Machine-learning estimates, not calculations

* BaTe(100) (Fm-3m) deposited on GaGeTe(0001) (R-3m): surrogate r2SCAN+rVV10 work of separation 0.27 J/m²
* Li(110) on YOF(0001) (rhombohedral oxyfluoride structure): surrogate r2SCAN+rVV10 (remark: this method failed a lab check: a work of adhesion's change between two substrates) work of separation 0.69 J/m²